However they are worded, all statements below give machine-learned estimates of the named method's results, not calculations or measurements. Some random noise has been added.

The table lists the surrogate HSE06 defect-defect binding energy for a single W interstitial and the Mg_Zn substitutional defect on neighbouring sites in ZnSe (F-43m) (remark: all defects neutral) as 0.9 eV.
The surrogate r2SCAN functional places the segregation energy (energy change on moving the dopant from inside the semiconductor to its most stable interface site) for the F interstitial at the Ge(001) face beneath a layer of Ti5Ge3 (remark: an idealized interface) at about -1.66 eV.
Density functional theory with surrogate HSE06 puts the pair dissociation energy (energy needed to split the neutral pair into isolated neutral defects) for an added Na atom on top of the layer directly beside substitutional Ba on the W site in monolayer WSe2 at 2.0 eV.
With surrogate r2SCAN, the bulk-to-interface segregation energy for Sb on the Si sublattice at the plane of contact between Pd (fcc) and SiGe(110) (remark: an idealized interface) is -0.8 eV.
The dopant segregation energy for N on the Si sublattice placed at the EuSi2-on-Si(001) interface (remark: an idealized interface), according to surrogate r2SCAN, is -4.7 eV.
Result for an overlayer of Ag(111) on LaOBr(001) (matlockite structure) with an amount of Ti equivalent to 0.58 ML at the buried interface (remark: not checked against measurements), surrogate r2SCAN level, relaxed work of adhesion: about 0.6 J/m².
Checked the surrogate HSE06 pairwise binding energy for Bi on the Si sublattice in the first coordination shell of the Fe interstitial in Si (Fd-3m) (remark: all defects neutral) and got about 0.39 eV.
Property: pairing energy (isolated neutral defects minus neutral pair, positive if bound); system: interstitial Au with one Ru atom in place of a host Cu atom as its nearest neighbour in Cu2O; surrogate HSE06 value: 2.2 eV.
Within surrogate HSE06, the pair binding energy (neutral charge states, negative if unbound) for Sc on the In sublattice and a single B interstitial in adjacent positions in the bixbyite In2O3 lattice comes to about 0.4 eV.
Within surrogate HSE06, the interstitial trapping energy (energy before capture minus energy after, neutral charge states throughout) for a vacancy decorated with four C on adjacent substitutional sites in silicon after capturing S at an interstitial site comes to about 2.5 eV.
Density functional theory with surrogate r2SCAN puts the dopant segregation energy for the SrSi/Si(110) interface with Pt at an interstitial site (remark: an idealized interface) at -3.0 eV.
The surrogate HSE06 neutral-pair binding energy for the nearest-neighbour configuration of the Cl_P substitutional defect and one As atom in place of a host P atom in GaP is 0.61 eV.
The surrogate r2SCAN number for the relaxed separation work (lower of the values for leaving the impurity on the film or on the substrate) of CuZn(110) deposited over 2.0 S atoms per square nanometre on ζ-Fe2N-type Mo2C(111) (remark: not checked against measurements) is about 1.4 J/m².
Our surrogate HSE06 estimate of the pair stabilization energy (energy saved by combining two neutral defects into a neutral complex) for silicon containing Te substituting for Si and F occupying one Si site as nearest neighbours is about 2.57 eV.
